Calculated results with some random noise added

monoclinic HfO2, Lu on Hf's site next to interstitial Cu; approximate HSE06; charge-conserving binding energy for Lu_Hf(-1) + Cu_i(+3) → Lu_Hf–Cu_i(+2) 1.18 eV
monoclinic ZrO2 (P21/c), substitutional Ca on the Zr site and substitutional Ca on the Zr site on neighbouring sites; approximate HSE06 (remark: the host may rearrange around Ca_Zr–Ca_Zr(0); the host may rearrange around Ca_Zr(0)); complex binding energy, Ca_Zr(0) + Ca_Zr(0) → Ca_Zr–Ca_Zr(0) 0.26 eV